Estimated by a model fitted to DFT

α-quartz SiO2 (P3221), Al on Si's site next to Zn on Si's site
functional: ML-predicted HSE06
binding energy (positive if they attract) (Fermi level at the valence band's top): 0.96 eV

4H-SiC, F on C's site next to S on C's site
functional: ML-predicted HSE06
pair binding energy for a Fermi level at the valence band's top: -2.06 eV

wurtzite ZnO (P63mc), Be_Zn-Mo_Zn pair
functional: surrogate HSE06
binding energy (positive if they attract) (between neutral defects): 0.13 eV

wurtzite AlN, complex of Zr replacing an Al atom and a Cl interstitial
functional: estimated HSE06
binding energy (positive if they attract) (Fermi level at mid-gap): 0.53 eV

ZrSiO4 (I41/amd), Zn_Si substitution beside iron replacing a zirconium atom
functional: surrogate HSE06
binding energy (positive if they attract) (between neutral defects): 0.79 eV

hexagonal GaN, complex of the Ta-on-Ga substitution and a single F atom replacing N at nearest-neighbour separation
functional: ML-HSE06
fixed-charge binding energy for F_N(0) + Ta_Ga(+2) → F_N–Ta_Ga(+2): 0.71 eV

cubic In2O3, single Ti atom replacing In adjacent to Ca substituting for In
functional: ML-HSE06
defect-pair binding energy for Ca_In(+1) + Ti_In(+1) → Ca_In–Ti_In(+2): 0.08 eV

litharge-type SnO, Al at a site normally held by Sn next to substitutional Zr on the Sn site
functional: surrogate HSE06
binding energy of the +1 complex: 0.03 eV

zinc-blende GaAs, substitutional O on the As site immediately neighbouring interstitial N
functional: surrogate HSE06
binding energy (positive if they attract) (O_As(+1) + N_i(0) → O_As–N_i(+1)): 1.06 eV

zinc-blende InP (F-43m), Cd on In's site next to interstitial vanadium (V, which isn't a vacancy)
functional: surrogate HSE
pairing energy for Cd_In′ + vanadium_i• -> (Cd_In-vanadium_i)× (positive = bound): 0.6 eV

2H-WS2 (P63/mmc), first-neighbour pair formed by one Sc atom in place of a host W atom and the F interstitial
functional: ML-HSE06
charge-neutral pair binding energy: 0 eV

Si2N2O (Cmc21), B_Si substitution next to a Mn_i interstitial
functional: surrogate HSE06
binding energy (positive if they attract) (B_Si(-1) + Mn_i(+2) → B_Si–Mn_i(+1)): 2.73 eV